Output of a DFT surrogate for possibly hypothetical materials.

ML-hybrid DFT (HSE06) gives ordered Sr₀.₅Ba₀.₅F₂ (space group P2₁/m, no. 11) an estimated VBM–CBM gap of 8.82 eV.

ML-hybrid DFT (HSE06) gives Ba₂CuGaS₄ (space group P2₁/m, no. 11) an estimated VBM–CBM gap of 2.39 eV.

ML-hybrid DFT (HSE06) predicts that BaNi₆P₂ (space group P4/mmm, no. 123) has an estimated VBM–CBM gap of 0.00 eV.

ML-hybrid DFT (HSE06) predicts that AgInSeS (space group R3m) has an estimated VBM–CBM gap of 0.59 eV.